Machine-learning estimates for materials that may not exist (not simulated directly).

## film of Fm-3m CaSe(100) on Pnma NiSi(001), coincidence cell 3
ML-r2SCAN+rVV10 results
remark: this method failed a lab check
ideal work of separation (W_sep): 0.94 J/m²

## film of P63/mmc La(0001) on P42/nmc HgI2(001)
ML-r2SCAN+rVV10 results
remark: this method failed a lab check
ideal work of separation (W_sep): 2.11 J/m²

## film of C2/m CuAl(10-1) on P-3m1 Ta2C(0001), coincidence cell 2
ML-r2SCAN+rVV10 results
remark: this method failed a lab check
ideal work of separation (W_sep): 4.06 J/m²

## film of Pm-3m Sc3InN(100) on Aea2 Si2CN4(100)
ML-r2SCAN+rVV10 results
remark: this method failed a lab check
ideal work of separation (W_sep): 2.25 J/m²

## film of I-42d CuGaSe2(101) on P42/nmc ZrO2(001)
ML-r2SCAN+rVV10 results
remark: this method failed a lab check
ideal work of separation (W_sep): 0.50 J/m²

## film of Pnnm CuSe2(001) on C2/c CaGa4O7(110)
ML-r2SCAN+rVV10 results
remark: this method failed a lab check
ideal work of separation (W_sep): 0.79 J/m²

## Im-3m Na(110) on P-1 In4Sn3O12(001)
ML-r2SCAN+rVV10 results
remark: this method failed a lab check
ideal work of separation (W_sep): 2.01 J/m²

## P63/mmc LiO(0001) on R-3m Sb2Te3(0001), fit 2
ML-r2SCAN+rVV10 results
remark: this method failed a lab check
ideal work of separation (W_sep): 0.32 J/m²

## film of R-3m PtCoO2(0001) on I41/amd YPO4(110)
ML-r2SCAN+rVV10 results
remark: this method failed a lab check
ideal work of separation (W_sep): 1.87 J/m²

## film of Fd-3m ScNi2(111) on Fm-3m ScN(100)
ML-r2SCAN+rVV10 results
remark: this method failed a lab check
ideal work of separation (W_sep): 2.34 J/m²

## film of P42/mnm TaO2(101) on R-3 Te4O9(0001), coincidence cell 2
ML-r2SCAN+rVV10 results
remark: this method failed a lab check
ideal work of separation (W_sep): 2.04 J/m²

## film of P4/nmm LaCuOSe(101) on Pnma GeSe(001)
ML-r2SCAN+rVV10 results
remark: this method failed a lab check
ideal work of separation (W_sep): 0.61 J/m²

## film of Pnnm CaCl2(010) on P42/mnm TiO2(101)
ML-r2SCAN+rVV10 results
remark: this method failed a lab check
ideal work of separation (W_sep): 0.90 J/m²

## film of Fm-3m LiCl(100) on Fm-3m ThO2(110), coincidence cell 3
ML-r2SCAN+rVV10 results
remark: this method failed a lab check
ideal work of separation (W_sep): 0.82 J/m²

## film of P21/m PbTi3O7(001) on P-4m2 Si3Ge(112) [diamond structure (110)]
ML-r2SCAN+rVV10 results
remark: this method failed a lab check
ideal work of separation (W_sep): 1.49 J/m²

## film of P-3m1 BaMg2Sb2(0001) on Pm-3m VTc(110)
ML-r2SCAN+rVV10 results
remark: this method failed a lab check
ideal work of separation (W_sep): 2.14 J/m²

## Im-3m Nb(110) on P-421m BaS3(001)
ML-r2SCAN+rVV10 results
remark: this method failed a lab check
ideal work of separation (W_sep): 4.04 J/m²

## film of I4/mcm CuAl2(110) on Cmcm NiB(010)
ML-r2SCAN+rVV10 results
remark: this method failed a lab check
ideal work of separation (W_sep): 2.77 J/m²

## film of F-43m AlAs(110) on F-43m InSb(100)
ML-r2SCAN+rVV10 results
remark: this method failed a lab check
ideal work of separation (W_sep): 0.63 J/m²

## film of P42/m PdS(110) on I-42d CuInTe2(001)
ML-r2SCAN+rVV10 results
remark: this method failed a lab check
ideal work of separation (W_sep): 1.01 J/m²

## film of Pa-3 SrN2O6(110) on Ccce AuSn4(001)
ML-r2SCAN+rVV10 results
remark: this method failed a lab check
ideal work of separation (W_sep): 0.29 J/m²

## film of Cmc21 Cs2S3(010) on F-43m TiPtSn(100)
ML-r2SCAN+rVV10 results
remark: this method failed a lab check
ideal work of separation (W_sep): 1.02 J/m²

## film of Fm-3m Co2FeAl(111) on I-42m Cu2CdGeTe4(001)
ML-r2SCAN+rVV10 results
remark: this method failed a lab check
ideal work of separation (W_sep): 2.39 J/m²

## film of Fm-3m ThP(100) on Pnma InSbS3(001)
ML-r2SCAN+rVV10 results
remark: this method failed a lab check
ideal work of separation (W_sep): 1.04 J/m²